Br impurity in Cu at T = 800 K by ML-r²SCAN → free energy of segregation to grain boundaries -1.10 eV
Mo impurity in Ti at T = 600 K by ML-r²SCAN → free energy of segregation to grain boundaries -0.41 eV
Au impurity in Cu at T = 400 K by ML-r²SCAN → free energy of segregation to grain boundaries -0.34 eV
Cd in Ni at 600 K by ML-r²SCAN → free energy of segregation to grain boundaries -0.73 eV
Fe impurity in Ta at T = 900 K by ML-r²SCAN → free energy of segregation to grain boundaries -0.92 eV
Mn in Ta at 750 K by ML-r²SCAN → free energy of segregation to grain boundaries -0.69 eV
O impurity in Al at T = 900 K by ML-r²SCAN → free energy of segregation to grain boundaries -0.29 eV
Sc impurity in Ni at T = 400 K by ML-r²SCAN → free energy of segregation to grain boundaries -1.00 eV
C in Pt at 550 K by ML-r²SCAN → free energy of segregation to grain boundaries -0.36 eV
Sc in Au at 650 K by ML-r²SCAN → free energy of segregation to grain boundaries -0.15 eV
O in Ru at 900 K by ML-r²SCAN → free energy of segregation to grain boundaries -1.40 eV
O impurity in Ag at T = 600 K by ML-r²SCAN → free energy of segregation to grain boundaries -0.36 eV